## plutonium copper scandium selenide Pu2CuScSe5 (space group No. 36)
ML-HSE06 hybrid DFT results
estimated band gap: 0.82 eV

## bismuth tantalum oxide Bi5Ta2O12 (space group No. 12)
ML-HSE06 hybrid DFT results
estimated band gap: 0.34 eV

## barium copper tin selenide (BaCu2SnSe4) (space group No. 40)
ML-DD-r2SCANH with spin-orbit coupling results
estimated band gap: 1.53 eV

## Cl2I4Tl2V (space group No. 69)
ML-HSE06 hybrid DFT results
estimated band gap: 0.85 eV

## AsBa2LiS4 (space group No. 48)
ML-HSE06 hybrid DFT results
estimated band gap: 2.62 eV

## Ga8Ge3Mg3P14 (space group No. 6)
ML-DD-r2SCANH results
estimated band gap: 1.89 eV

## O32OsP6PtY8 (space group No. 7)
ML-HSE06 hybrid DFT results
estimated band gap: 2.16 eV

## calcium tungsten titanium oxide Ca2WTiO6 (space group No. 12)
ML-HSE06 hybrid DFT results
estimated band gap: 0.57 eV